Estimates for ideal, clean interfaces

Pm3̄m HoMg(100)/Fm3̄m K₂S(110) stack; surrogate r2SCAN+rVV10 (remark: this method failed a lab check: work of separation); W_sep: 0.79 J/m^2
Fm3̄m SrS(100)/Cmce KO(010) stack; surrogate r2SCAN+rVV10; W_sep: 0.38 J/m^2
R3̄m TlBiTe₂(011̄2)/P4̄2₁m BaS₃(100) stack; surrogate r2SCAN+rVV10; W_sep: 0.38 J/m^2
Sr(001)–Nb₂C(0001) (anti-CdI2 structure) interface; surrogate r2SCAN+rVV10 (remark: this method has passed no lab check, and failed one on pairs that react); W_sep: 1.83 J/m^2
Pm3̄m YPt₃(110)/P4/mmm TaRu(110) stack; surrogate r2SCAN+rVV10; W_sep: 5.02 J/m^2
P6₂22 TaGe₂(101̄0)/Pm3̄n V₃Sn(110) stack; surrogate r2SCAN+rVV10; W_sep: 5.17 J/m^2
P6₃/mmc PdTe(101̄1)/Pnma Ca₂Ge(001) stack; surrogate r2SCAN+rVV10 (remark: this method failed a lab check: work of separation); W_sep: 1.53 J/m^2
Fm3̄m NaBr(100)/P3̄m1 MgI₂(011̄1) stack; surrogate r2SCAN+rVV10; W_sep: 0.28 J/m^2